Task: estimate the ML-r²SCAN result for W3Rh in Pmmm.
Answer: hydrostatic bulk modulus 317 GPa

Q: What does ML-r²SCAN give for SrGdNi4Ge4 in P4/mmm?
A: The largest atomic moment is 7.1 μB.

Q: What does ML-r²SCAN give for orthorhombic CaO₇SrV₂ in Pnma, orthorhombic?
A: The zero point energy is 69.9 meV/atom.

Task: estimate the ML-r2SCAN+rVV10 result for C8H4MnO4 in P2/c.
Answer: vibrational free energy (298 K) 160 meV/atom

Q: What does ML-r²SCAN give for Zr2CoN in P-62m?
A: The unscreened plasma energy of free electrons is 2.42 eV.

Task: estimate the ML-r2SCAN+rVV10 shifted to the HSE06 gap result for triclinic H₈O₈P₂₂ in P1̄, triclinic.
Answer: direct absorption at 589 nm 0.0 per μm

Q: What does ML-r²SCAN give for tetragonal Co₃P₄Zn in P4mm, tetragonal?
A: The elastic constant (C13) is 111 GPa.

Task: estimate the ML-r²SCAN result for rhombohedral Ga₂GeNiO₆ in R3̄, rhombohedral.
Answer: magnetisation 0.000 T

Task: estimate the ML-r²SCAN result for tetragonal Ag₂CrRh in I4̄m2, tetragonal.
Answer: interband ε2 (2 eV) 20.8

Task: estimate the ML-r²SCAN result for cubic ordered RaZr₀.₅Ti₀.₅O₃ in Fm3̄m, cubic (calculated at 300 K).
Answer: frequency below which heat is carried (50%) 77.4 cm-1

Task: estimate the ML-r²SCAN result for tetragonal HfMg₅Sc₄ in P4/mmm, tetragonal.
Answer: width of hyperbolic range 0.000 eV

Q: What does ML-r²SCAN give for hexagonal FeIr₃ in P6̄m2, hexagonal?
A: The permittivity at 633 nm (ε2) is 37.0.

Q: What does ML-HSE give for rhombohedral EuO₈Ra₂V₂ in R3̄m, rhombohedral?
A: The estimated least direct gap is 1.68 eV.

Q: What does ML-r²SCAN give for hexagonal Al₆Sc₂Ti in P6/mmm, hexagonal?
A: The rms Fermi velocity is 5.60 ×10⁵ m/s.

Q: What does ML-r²SCAN give for Al6C5 in P-3m1 (at 300 K)?
A: The frequency below which heat is carried (50%) is 149 cm-1.

Task: estimate the ML-r2SCAN shifted to the HSE06 gap result for rhombohedral B₂BaO₆Pb in R3̄, rhombohedral.
Answer: Abbe number 24.5

Q: What does ML-r2SCAN+rVV10 give for BaRhAuBi2 in P21/m?
A: The reflectance (450 nm) is 40.9 %.

Q: What does ML-r²SCAN give for rhombohedral InNSc₂ in R3̄m, rhombohedral?
A: The interband ε2 (3 eV) is 9.8.

Q: What does ML-r²SCAN give for orthorhombic Cu₉Rh₃Ti₂₀ in Cmce, orthorhombic?
A: The elastic constant (C66) is 62.3 GPa.

Q: What does ML-r²SCAN give for monoclinic InAsO₄ (indium arsenate) in P2₁/c, monoclinic?
A: The magnetic moment is 0.000 μB per atom.

Task: estimate the ML-r2SCAN+rVV10 result for MoC(101̄1) with an Os(0001) overlayer.
Answer: spacing 2.14 Å

Q: What does ML-r²SCAN give for monoclinic SbSn₂Te₂ in C2/m, monoclinic?
A: The absorption of a small sphere in water (700 to 1350 nm) is 3.20 μm²/μm³.

Q: What does ML-r²SCAN give for trigonal Au₆HfPd in P3̄, trigonal?
A: The elastic constant (C11) is 211 GPa.

Task: estimate the ML-r²SCAN result for triclinic CsO₈S₂Sb in P1̄, triclinic.
Answer: volume 16.2 Å³ per atom